Learned estimates of DFT results for materials that may not exist (not calculations).

We ran ML-r²SCAN+rVV10 on Mo (100) with a ScBO3 (10-11) overlayer (remark: this method failed a lab check) and found that its work of separation is 1.78 J m⁻².

We ran ML-DFT-r2SCAN on an isolated Ga impurity in bcc Ta and found that its solution enthalpy referenced to the pure solute element is -0.40 eV.

When glassy Ge10As5S85 is calculated with ML-r²SCAN with HSE06's shift (remark: a learned potential made the glass; this method failed a lab check), the estimated Tauc gap is 2.42 eV.

When an isolated Au impurity in hexagonal Fe in P63/mmc, no. 194 is calculated with ML-DFT-r2SCAN, the solution enthalpy referenced to the pure solute element is 0.85 eV.

When ScCo on Si(111) is calculated with ML-r²SCAN with HSE06 band edges (remark: this method failed a lab check), the n-SBH is 0.20 eV.

We ran ML-r²SCAN+rVV10 with HSE06 band edges on CaWO4 (001) on top of CdP2 (100) and found that its ΔE_v (CaWO4 relative to CdP2) is -3.84 eV.

We ran ML-r²SCAN with HSE06's shift on glassy Pb32P23Se45 (remark: a learned potential made the glass; this method failed a lab check) and found that its estimated Tauc gap is 1.26 eV.

We ran ML-r²SCAN+rVV10 with HSE06 band edges on F-43m BP(111)B on P-3m1 Rb2PtC2(10-10) and found that its ΔE_v (BP relative to Rb2PtC2) is -0.55 eV.

When a dilute Au solute in Cr in Im-3m is calculated with ML-DFT-r2SCAN, the solution enthalpy referenced to the pure solute element is 1.01 eV.

When rhombohedral Li2Ba8Mn2WTe3O24 in R3m, no. 160 is calculated with ML-r²SCAN+U+rVV10, the estimated energy band gap is 1.61 eV.

We ran ML-r²SCAN+rVV10 with HSE06 band edges on a Ni-on-Mo substitution in hexagonal MoSe2 in P63/mmc, no. 194 (growth conditions giving the lowest defect formation energy) (remark: further charges may be stable) and found that its ΔH_f (E_F = E_VBM + E_g/2) is 2.46 eV.

When the amorphous SiO2/HfO2 interface modified by an oxide layer of 75 at.% Na and 25 at.% Tm on a cation basis is calculated with ML-DFT-r2SCAN (remark: a learned potential made the glass; this method failed a lab check; the HfO2 is largely crystalline), the Vth change is -1.340 V.

When α-UO2(OH)2 is calculated with ML-r²SCAN and r²SCAN+rVV10, the electronic part of the relative permittivity (ε_el) is 3.95.

When orthorhombic Pb5HfO8 in Cmmm, no. 65 is calculated with ML-DFT-HSE06, the estimated energy band gap is 2.14 eV.

We ran ML-r²SCAN+rVV10 on amorphous S42Ge29Se29 (remark: a learned potential made the glass) and found that its mass per unit volume is 3.22 g/cc.

We ran ML-DFT-r2SCAN on the (111) surface of Sc7Zn6N3 in Cmmm and found that its work function φ is 3.39 eV.

When triclinic ordered Fe2Mo0.5W0.5Rh in P1, no. 1 is calculated with ML-DFT-r2SCAN, the Drude plasma frequency is 3.11 eV.

When a neutral N-site vacancy in cubic VHf3N4 in Pm-3m, no. 221 (N-rich chemical potentials) is calculated with ML-DFT-r2SCAN, the defect formation energy is 3.44 eV.

We ran ML-r²SCAN+rVV10 on orthorhombic Li3AgSn2Hg2Se8 in Pmn21, no. 31 and found that its estimated energy band gap is 0.97 eV.

When monoclinic Li2Mg5In3Hg8Pd in P21/m, no. 11 is calculated with ML-DFT-r2SCAN, the Drude plasma frequency is 5.36 eV.

We ran ML-DFT-r2SCAN on orthorhombic Ca3Al2O6 in Pmn21, no. 31 and found that its electronic part of the relative permittivity (ε_el) is 3.13.

When the junction between NaTaO3 and PbTixGe1−xO3 (x = 0.25) grown on NdGaO3(001) is calculated with an ML model of a dielectric-dependent hybrid + SOC (remark: this method failed a lab check), the ΔE_v (NaTaO3 relative to PbTi0.25Ge0.75O3) is -1.37 eV.

When the junction between LaAlxSc1−xO3 (x = 0.25) and BiAlO3 grown on CaSnO3(001) is calculated with an ML model of a dielectric-dependent hybrid + SOC (remark: this method failed a lab check), the ΔE_v (LaAl0.25Sc0.75O3 relative to BiAlO3) is -0.66 eV.

When R-3 TiNb3O6(10-11) on R-3m CuCrO2(1-102) is calculated with ML-r²SCAN+rVV10 with HSE06 band edges, the ΔE_v (TiNb3O6 relative to CuCrO2) is 0.63 eV.

We ran ML-DFT-r2SCAN on the (130) surface plane of monoclinic Mg17PdAl11 in Cm, no. 8 and found that its E_surf is 0.82 J m⁻².

When AlN (10-10) on top of CdBr2 (0001) is calculated with ML-r²SCAN+rVV10 with HSE06 band edges, the ΔE_v (AlN relative to CdBr2) is 1.38 eV.

We ran ML-r²SCAN+rVV10 on amorphous Al45La41Pt14 oxide (remark: a learned potential made the glass) and found that its energy of formation from the elements is -3.23 eV atom⁻¹.

When the (001) surface plane of tetragonal Ca6Hf5Mg8Te6Se18 in I4/mmm, no. 139 (from the bulk band edges) is calculated with ML-DFT-HSE06, the ionisation energy is 5.71 eV.

When ScPt/6H-SiC (0001) is calculated with ML-r²SCAN with HSE06 band edges (remark: this method failed a lab check), the n-SBH is 1.17 eV.

When Si0.875Ge0.125/GaAs0.75P0.25 on Ge(001) is calculated with ML-HSE06 + SOC (remark: this method failed a lab check), the ΔE_c (GaAs0.75P0.25 relative to Si0.875Ge0.125) is 0.71 eV.

We ran ML-r²SCAN+rVV10 on Ni (111)/ML WSSe (S side down) and found that its unrelaxed work of separation W_sep is 1.26 J m⁻².

We ran ML-DFT-r2SCAN on orthorhombic ordered Ba0.25Sr5.75SnO8 in Cmmm, no. 65 and found that its bulk modulus K is 91 GPa.